# Approximate values from a learned model for possibly hypothetical materials (not calculations)

Q: What does ML-r²SCAN+rVV10 give for amorphous B69Sr16Sc15 oxide (remark: a learned potential made the glass)?
A: The Young's modulus is 58 GPa.

Q: What does ML-r2SCAN meta-GGA give for a-In0.64Si0.21Zn0.15O1.53 (remark: a learned potential made the glass)?
A: The static dielectric constant is 13.1.